Predictions of a model fitted to DFT for real and hypothetical materials:

At the ML-DFT (r2SCAN) level, CaYMn2C2 (P-4m2) shows an estimated bandgap energy of 0.00 eV.